Surrogate-model predictions

At the surrogate hybrid DFT (HSE06) level, the complex formed by tellurium at the silicon position and nitrogen at the carbon position in 4H-SiC (P6<sub>3</sub>mc) shows a pairing energy (energy cost of separating the pair) for N<sub>C</sub>[+] + Te<sub>Si</sub>[2+] → (N<sub>C</sub>-Te<sub>Si</sub>)[3+] of -1.49 eV. At the ML-predicted hybrid DFT (HSE06) level, the complex formed by hafnium at the indium position and silver at the gallium position in InGaZnO<sub>4</sub> (P2/m) (long-range-ordered alloy) (remark: shallow levels aren't counted) shows an ε(0/-) − E<sub>v</sub> of 1.21 eV.